Compound; Symmetry; Case; Functional; Remark; Result
Fe31PtC48; Cm; -; ML-r2SCAN; -; elastic shear modulus 161 GPa
a-Zr0.97Ta0.03O2.02; -; -; ML-r²SCAN+rVV10; a learned potential made the glass; mass per unit volume 5.6 g/cm^3
amorphous Ti0.9Al0.1O1.95 on 4H-SiC; -; -; ML-r²SCAN with hybrid band edges; "a learned potential made the glass; this method failed a lab check"; conduction band lineup (Ti0.9Al0.1O1.95 measured from 4H-SiC) -0.4 eV
1L SnSe2 contacted by W(111); -; -; ML-r²SCAN+rVV10 with HSE06 band edges; this method failed a lab check; Ec − EF at the interface 0.3 eV
Y2Hf3Al2Ga6Cu6; I-4m2; -; ML-r2SCAN; -; bulk modulus 118 GPa
Zr6Ti3InNi8; P-3m1; -; ML-r2SCAN; -; plasma energy 2.1 eV
Ba2NiP; Amm2; -; ML-HSE06; -; estimated band gap Eg 0.0 eV
LaAlO3 (lanthanum aluminate); R-3c; hydrogen interstitial, at the allowed chemical potentials that minimize its formation energy; ML-r²SCAN with HSE06 band edges; further charges may be stable; formation energy (EF = Eg/2) 1.9 eV
K3Ag4Al4; I-43m; -; ML-r2SCAN; -; estimated band gap Eg 0.0 eV
RhAl; Pm-3m; (110) surface; ML-RPBE; -; RPBE adsorption energy of CH3 1.0 eV
Mg3(AsO4)2; R-3m; (0001) surface; ML-r²SCAN+rVV10; -; ionization energy 6.2 eV
Mn3Cd2CuHgO16; R3m; neutral cadmium vacancy, Cd-rich chemical potentials; ML-r2SCAN; -; formation energy 4.9 eV